Properties predicted by machine learning for known or invented materials (not calculations).

With ML-r2SCAN, we obtain for CsAlTiO4 (P6322) a F_vib(298 K) of 31 meV per atom. Calculations on Na2Zn2Ge4O11 (P-1) with ML-r2SCAN yield a F_vib(298 K) of 38 meV per atom. With ML-r2SCAN, we obtain for La3Gd3Ga2N8 (I4_1md) a F_vib(298 K) of 13 meV per atom. With ML-r2SCAN, we obtain for Ca3Sb2P4 (Pnnm) a F_vib(298 K) of -15 meV per atom.